# Approximate values from a learned model for known or invented materials (not first-principles results)

Formula; Symmetry; Case; Theory; Mean lattice thermal conductivity with one isotope of each element at 300 K by the Boltzmann equation in r2SCAN [W/(m K)]
BeSiS3; C2221; temperature: 300; ML-r2SCAN+rVV10; 23.3